Surrogate-model predictions

ScPt(110) on β-Co(111) by ML-r2SCAN+rVV10 → work of separation W_sep 3.29 J m-2
Ru(10-10) on CaTe(100) by ML-r2SCAN+rVV10 (remark: this method failed a lab check: work of separation) → work of separation W_sep 1.63 J m-2
WB(112) on Ag(110) by ML-r2SCAN+rVV10 → work of separation W_sep 2.3 J m-2
Al(100) on TiSi2(010) [Cmcm] by ML-r2SCAN+rVV10 → work of separation W_sep 2.88 J m-2